Estimates from a network trained on simulations for real and hypothetical materials (not calculations)

PbHf0.5Sn0.5O3/SrHfO3 on Y0.5Bi0.5GaO3(001) | an ML model of a dielectric-dependent hybrid+SOC (remark: this method failed a lab check) | hole barrier from the first layer into the second: 1.07 eV
AgSnPO5 (P-1) | ML-r²SCAN | hole mass: 8.8 m_e
1L-BiOI on a VSe$_{2}$ electrode | ML-r²SCAN+rVV10 with HSE06 band edges (remark: this method failed a lab check) | electron barrier: 0.38 eV
Lu5Mg3Ni (C2/m), (001) surface | ML-r²SCAN | work function: 3.29 eV